| Crystal | Symmetry | Method | Elastic stiffness constant C<sub>33</sub> [GPa] |
|---|---|---|---|
| PdCuGa<sub>2</sub> | P4/mmm, No. 123 | ML-r²SCAN | 167 |
| Sr<sub>3</sub>HgMnO<sub>6</sub> | P1, No. 1 | ML-r2SCAN+U | 206 |
| ZrRhAuZn | P4mm, No. 99 | ML-r²SCAN | 183 |
| Cu<sub>2</sub>Zr<sub>3</sub>HfSe<sub>8</sub> | R-3m, No. 166 | ML-r²SCAN | 116 |
| PtNbIr<sub>2</sub> | R-3c, No. 167 | ML-r²SCAN | 534 |
| HfCuAl<sub>2</sub> | Cmcm, No. 63 | ML-r²SCAN | 209 |
| Hf<sub>5</sub>Zr<sub>5</sub>Se<sub>12</sub>O<sub>8</sub> | P2/m, No. 10 | ML-r2SCAN+rVV10 | 58 |
| GaPd<sub>4</sub>As<sub>2</sub> | P4<sub>2</sub>/mnm, No. 136 | ML-r²SCAN | 179 |
| MgTiFe<sub>4</sub>NiRhN<sub>2</sub> | Cmmm, No. 65 | ML-r²SCAN | 329 |
| GdIr2 | I4/mmm | ML-r²SCAN | 292 |
| Sr<sub>7</sub>AlGe<sub>16</sub>Pt<sub>8</sub> | P-6m2, No. 187 | ML-r²SCAN | 140 |
| K<sub>3</sub>NaZnP<sub>14</sub> | P1, No. 1 | ML-r2SCAN+rVV10 | 33 |
| NbTl6V2Br6Cl12 | C2/m | ML-r2SCAN+rVV10 | 31 |
| Ag37Bi2 | P-3 | ML-r²SCAN | 134 |
| U2Co2In | P4/mbm | ML-r²SCAN | 143 |
| Lu<sub>3</sub>Pd<sub>2</sub>Ga<sub>9</sub> | Immm, No. 71 | ML-r²SCAN | 176 |
| La<sub>16</sub>Al<sub>3</sub>ZnIn<sub>12</sub> | Cm, No. 8 | ML-r²SCAN | 81 |
| Ca<sub>6</sub>Y<sub>2</sub>AlPd<sub>6</sub>Pt<sub>2</sub> | P3m1, No. 156 | ML-r²SCAN | 91 |
| Na<sub>2</sub>Cu(CO<sub>3</sub>)(SO<sub>4</sub>) | P2<sub>1</sub>/m, No. 11 | ML-r2SCAN+U and HSE06 | 74 |
| Zr2V7 | C2/m | ML-r²SCAN | 168 |
| Sr<sub>3</sub>MnAl<sub>9</sub>In<sub>2</sub>Pd<sub>11</sub> | P2/m, No. 10 | ML-r²SCAN | 134 |
| HfAg<sub>2</sub>In | P4/mmm, No. 123 | ML-r²SCAN | 135 |
| GeRhAuZn | P1 | ML-r²SCAN | 185 |
| Cu<sub>3</sub>W<sub>2</sub>O<sub>9</sub> | P-1, No. 2 | ML-r²SCAN | 117 |
| Y<sub>2</sub>SbTe | P-3m1, No. 164 | ML-r2SCAN+rVV10 | 96 |
| C6H16Cl2O6P2Pb | C2/c | ML-r2SCAN+rVV10 | 31 |
| Na<sub>7</sub>Ca<sub>2</sub>Pd | P4/mmm, No. 123 | ML-r²SCAN | 17 |
| Bi6FePb2 | P-62m | ML-r²SCAN | 56 |
| ErPtIn | P-62m, No. 189 | ML-r²SCAN | 129 |
| ZnRuB | Pmma, No. 51 | ML-r²SCAN | 360 |
| Sr<sub>2</sub>YSc | Cmcm, No. 63 | ML-r²SCAN | 40 |
| Mg<sub>2</sub>CrTa<sub>2</sub>O<sub>8</sub> | P-1, No. 2 | ML-r2SCAN+U | 210 |